A fitted model's guesses for possibly hypothetical materials (not calculations)

We ran ML-r2SCAN+rVV10 with HSE06 band edges on Pa-3 PdSb2(100) on R-3m CuGaO2(01-12) (remark: this method failed a lab check) and found that its electron barrier is 1.2 eV.
When the cubic TiRu(100)/tetragonal ZnF2(110) contact, fit 4 is calculated with ML-r2SCAN+rVV10 with HSE06 band edges (remark: this method failed a lab check), the electron barrier is 1.0 eV.
We ran ML-r2SCAN+rVV10 with HSE06 band edges on the cubic LaPt2(110)/chalcopyrite AgInTe2(110) contact (remark: this method failed a lab check) and found that its electron barrier is 0.1 eV.
When the 3C-Ag(110)/rhombohedral RbSmSe2(11-20) contact is calculated with ML-r2SCAN+rVV10 with HSE06 band edges (remark: this method failed a lab check; 4f levels left out), the electron barrier is 0.7 eV.
When P63/mmc PdTe(0001) on Pmc21 ScAlN2(010) [wurtzite (10-10)] is calculated with ML-r2SCAN+rVV10 with HSE06 band edges (remark: this method failed a lab check), the electron barrier is 2.6 eV.
We ran ML-r2SCAN+rVV10 with HSE06 band edges on Cmcm ScGe(010) on C2/m Gd3BiO3(100) (remark: this method failed a lab check; 4f levels left out) and found that its electron barrier is 0.8 eV.
When the monoclinic CuAl(001)/cubic Mg3P2(110) contact is calculated with ML-r2SCAN+rVV10 with HSE06 band edges (remark: this method failed a lab check), the electron barrier is 0.5 eV.
We ran ML-r2SCAN+rVV10 with HSE06 band edges on Fm-3m Au(100) on P63mc AlN(11-20) (remark: this method failed a lab check) and found that its electron barrier is 3.2 eV.
When Pnma NiGe(101) on C2/c Nb2O5(100), fit 2 is calculated with ML-r2SCAN+rVV10 with HSE06 band edges (remark: this method failed a lab check), the electron barrier is 0.3 eV.
We ran ML-r2SCAN+rVV10 with HSE06 band edges on the hexagonal WN(10-10)/cubic GaAs(110) contact (remark: this method failed a lab check) and found that its electron barrier is 0.7 eV.
We ran ML-r2SCAN+rVV10 with HSE06 band edges on the hexagonal WN(10-10)/orthorhombic GeSe(100) contact (remark: this method failed a lab check) and found that its electron barrier is 1.1 eV.
We ran ML-r2SCAN+rVV10 with HSE06 band edges on the cubic LaMg(110)/tetragonal Ga2Te5(121) contact (remark: this method failed a lab check) and found that its electron barrier is 0.5 eV.
When I41/amd Sn(100) on Pm-3m BaZrO3(110), fit 2 is calculated with ML-r2SCAN+rVV10 with HSE06 band edges (remark: this method failed a lab check), the electron barrier is 0.8 eV.
We ran ML-r2SCAN+rVV10 with HSE06 band edges on the cubic TiIr3(100)/tetragonal PrOCl(001) contact (remark: this method failed a lab check; 4f levels left out) and found that its electron barrier is 2.2 eV.
When the body-centered cubic Mo(100)/tetragonal CuBSe2(110) contact is calculated with ML-r2SCAN+rVV10 with HSE06 band edges (remark: this method failed a lab check), the electron barrier is 1.5 eV.
When the cubic LaPt2(111)/orthorhombic YF3(010) contact is calculated with ML-r2SCAN+rVV10 with HSE06 band edges (remark: this method failed a lab check), the electron barrier is 2.9 eV.
When the orthorhombic Mo2C(101)/rhombohedral FeBO3(0001) contact is calculated with ML-r2SCAN+rVV10 with HSE06 band edges (remark: this method failed a lab check), the electron barrier is 1.0 eV.
We ran ML-r2SCAN+rVV10 with HSE06 band edges on the cubic ScSb(100)/cubic Cu3NbS4(110) contact (remark: this method failed a lab check) and found that its electron barrier is 1.0 eV.
When the 3C-Ag(100)/rhombohedral Ba3Nb2O8(0001) contact is calculated with ML-r2SCAN+rVV10 with HSE06 band edges (remark: this method failed a lab check), the electron barrier is 3.1 eV.
We ran ML-r2SCAN+rVV10 with HSE06 band edges on the cubic NiAl(110)/cubic In2O3(100) contact (remark: this method failed a lab check) and found that its electron barrier is -0.3 eV.
We ran ML-r2SCAN+rVV10 with HSE06 band edges on the hexagonal Hf2S(0001)/tetragonal Si3Ge(210) [diamond structure (310)] contact (remark: this method failed a lab check) and found that its electron barrier is 0.4 eV.
When Pm-3m HfRu(110) on I-42d AgAlS2(101) is calculated with ML-r2SCAN+rVV10 with HSE06 band edges (remark: this method failed a lab check), the electron barrier is 1.1 eV.
When the C49 ZrSi2(010)/orthorhombic CaZrO3(010) contact is calculated with ML-r2SCAN+rVV10 with HSE06 band edges (remark: this method failed a lab check), the electron barrier is 1.4 eV.
We ran ML-r2SCAN+rVV10 with HSE06 band edges on the orthorhombic Cu3Sn(001)/cubic Ca3SnO(100) contact (remark: this method failed a lab check) and found that its electron barrier is 0.8 eV.
When the TaN(11-20) [P-62m]/cubic BeS(110) contact is calculated with ML-r2SCAN+rVV10 with HSE06 band edges (remark: this method failed a lab check), the electron barrier is 2.4 eV.
We ran ML-r2SCAN+rVV10 with HSE06 band edges on Fm-3m Ni(111) on P4/nmm LaCuOSe(102) (remark: this method failed a lab check) and found that its electron barrier is 1.6 eV.
We ran ML-r2SCAN+rVV10 with HSE06 band edges on P6/mmm ScB2(11-20) on R-3m KDyS2(10-14) (remark: this method failed a lab check; 4f levels left out) and found that its electron barrier is 0.7 eV.
We ran ML-r2SCAN+rVV10 with HSE06 band edges on the full-Heusler Co2FeGa(100)/orthorhombic InSbS3(001) contact (remark: this method failed a lab check) and found that its electron barrier is 0.5 eV.
We ran ML-r2SCAN+rVV10 with HSE06 band edges on the CuAu-type NbIr(101)/trigonal BaZnO2(0001) contact (remark: this method failed a lab check) and found that its electron barrier is 0.7 eV.
We ran ML-r2SCAN+rVV10 with HSE06 band edges on the hexagonal V2AlC(0001)/CsI(110) [Pm-3m] contact (remark: this method failed a lab check) and found that its electron barrier is 1.1 eV.
When the face-centered cubic Al(110)/cubic BeS(100) contact is calculated with ML-r2SCAN+rVV10 with HSE06 band edges (remark: this method failed a lab check), the electron barrier is 1.6 eV.
We ran ML-r2SCAN+rVV10 with HSE06 band edges on the monoclinic MoO2(10-1)/trigonal SnS2(0001) contact (remark: this method failed a lab check) and found that its electron barrier is 0.6 eV.